ML-G0W0 with spin-orbit coupling predicts that Pb2IBrF2 [P4mm, No. 99] has an estimated Eg of 3.30 eV.

ML-r2SCAN+rVV10 gives Pb(001) on LaScO3(001) (orthorhombic perovskite structure) (remark: this method failed a lab check) an interfacial work of separation of 0.53 J/m².

ML-r2SCAN+rVV10 with HSE06 band edges gives Tl(0001)/Hf-terminated SrHfO3(101) a Schottky barrier to the conduction band of 2.36 eV.

ML-r2SCAN+rVV10 with HSE06 band edges predicts that Li on the Zn site in ZnCd2Ge2Te2S4 [P3, No. 143] (remark: further charges may be stable) has a (-1/0) defect level above the top of the valence band of 0.13 eV.

an ML model of a learned potential gives a-Si48S48Ga4 a ρ_mass of 2.23 g/cm3.

ML-hybrid DFT (HSE06) gives Sc on the Be site in BeS (beryllium sulfide) [F-43m, No. 216] (remark: further charges may be stable) a (0/+1) defect level above the top of the valence band of 3.31 eV.

ML-DFT (r2SCAN) gives a dilute Sc solute in Rh (rhodium) an impurity solution energy relative to its pure element of -2.36 eV.

ML-DFT (r2SCAN) gives the (010) surface of NaRu2Ga2 [Fddd] a work function φ of 3.82 eV.

ML-r2SCAN+rVV10 predicts that Ag2ZnMg3Ga2Se8 [P1, No. 1] has a bulk modulus B0 of 56 GPa.

ML-r2SCAN with HSE06 band edges gives Zn on the In site in CuInSiS4 [I-4, No. 82] (in the growth that favours it most) (remark: further charges may be stable) a defect formation energy E^f for a mid-gap Fermi level of 0.18 eV.

ML-DFT (r2SCAN) gives Mg2Ir3AuGe4 [P-4m2] a bulk modulus B0 of 141 GPa.

ML-DFT (r2SCAN) gives the LuAl(BO3)2(10-14) surface [R-3, No. 148] an ionization potential (IP) of 6.97 eV.

ML-DFT (r2SCAN) predicts that K2Be2Si3O9 [P21/c, No. 14] (at 300 K) has a phonon thermal conductivity of the isotopically pure crystal of 2.67 W/(m K).

ML-r2SCAN+rVV10 with HSE06 band edges gives As on the Se site in SbPSe4 [P-1, No. 2] (remark: further charges may be stable) a (-1/0) defect level above the top of the valence band of 0.67 eV.

an ML model of a learned potential gives amorphous Al2O3-doped SiO2 (2 mol% Al2O3) a ρ_mass of 2.18 g/cm3.

ML-DFT (r2SCAN) predicts that the SrMg8Cu7Te4Se12(101) surface [P1, No. 1] has a specific surface energy of 0.40 J/m².

ML-r2SCAN with HSE06 band edges predicts that a S monovacancy in wurtz-stannite Li2CdSiS4 (in the growth that favours it most) (remark: further charges may be stable) has a defect formation energy E^f for a mid-gap Fermi level of 1.77 eV.

ML-DFT (r2SCAN) gives amorphous Si75Mg25 oxynitride with 37% N (remark: a learned potential made the glass) an energy of formation (E_form) of -2.16 eV/atom.

ML-r2SCAN+rVV10 predicts that K3Mg3Sb3P3Se8S4 [C2] has an average electron effective mass of 1.13 m_0.

ML-DFT (r2SCAN) predicts that a-SiO2/a-HfO2 (oxide layer: 50% Nb + 50% V) (remark: a learned potential made the glass; this method failed a lab check; the HfO2 is largely crystalline) has a Vth shift of -0.267 V.

ML-DFT (r2SCAN) gives Ca2SbI [R-3m, No. 166] a ΔEf of -1.47 eV/atom.

ML-r2SCAN+rVV10 gives a Pnnm FeP2(101)/P4/mmm CoPt(001) stack (remark: this method failed a lab check) an interfacial work of separation of 4.27 J/m².

ML-r2SCAN+rVV10 predicts that a Fm-3m Li2S(110)/I-42d CuInS2(101) stack, lattice match 3 (remark: this method failed a lab check) has an interfacial work of separation of 0.71 J/m².

ML-r2SCAN+rVV10 with HSE06 band edges gives monolayer ZrS3 on a Td-WTe2 electrode (remark: this method failed a lab check) a Schottky barrier to the conduction band of 0.20 eV.